Machine-learning estimates, not calculations

Task: estimate the surrogate HSE06 result for Li at a site normally held by Ga with a single O interstitial as its nearest neighbour in wurtzite GaN.
Answer: binding energy (attraction positive) for Li_Ga(0) + O_i(+1) → Li_Ga–O_i(+1) 2.16 eV

Task: estimate the ML-estimated HSE06 result for a complex of Sc occupying one Hf site and the N_O substitutional defect at nearest-neighbour separation in m-HfO2.
Answer: complex binding energy, N_O(+2) + Sc_Hf(-1) → N_O–Sc_Hf(+1) 0.81 eV

Task: estimate the ML-predicted HSE06 result for a complex of As occupying one Si site and substitutional Zn on the Si site at nearest-neighbour separation in 4H-SiC (P63mc).
Answer: defect-pair binding energy for As_Si(+1) + Zn_Si(0) → As_Si–Zn_Si(+1) 0.14 eV